Neural-network predictions for materials that may not exist (not first-principles results):

When Eu_Sr in Sr2Zr7O16 (space group #148) (in the growth that favours it most) is calculated with ML-r2SCAN with HSE06 band edges (remark: further charges may be stable), the formation energy with Fermi level in mid gap is -0.51 eV.
We ran ML-r2SCAN+rVV10 with HSE06 band edges on Ge_i in Al4Ga6Ge5S5 (space group #99) (in the growth that favours it most) (remark: further charges may be stable) and found that its formation energy with Fermi level in mid gap is 2.05 eV.
When MoNi2Pt6 (space group C2/m) is calculated with ML-r²SCAN, the bulk modulus is 257 GPa.
We ran ML-r2SCAN+rVV10 on Na(110) bonded to TeO2(101) (remark: this method failed a lab check) and found that its work of separation is 1.52 J/m².